Formula  Symmetry  Theory  Result
Sc3TaCo4  P4/mmm  ML-r2SCAN  elastic anisotropy (universal index) 0.031
monoclinic Mn3RhAs4  Pm  ML-r2SCAN  density of states at the Fermi level 0.418 per eV per atom
tetragonal LaAsOS2  P4/nmm  ML-r²SCAN+rVV10  effective hole mass parallel to the ab plane 0.124 m0
cubic V6PtAl  Pm-3  ML-r2SCAN  C12 100 GPa
orthorhombic ZrPd4Sn  Cmmm  ML-r2SCAN  C12 145 GPa
monoclinic Y8Ag2Sc  C2/m  ML-r2SCAN  Poisson's ratio σ 0.290
orthorhombic RaHfSe2S  Imm2  ML-HSE06  predicted smallest direct gap including spin–orbit coupling (SOC) 1.33 eV
tetragonal CaRu2S4  P42/mmc  ML-r2SCAN  mean atomic volume 19.6 Å3/atom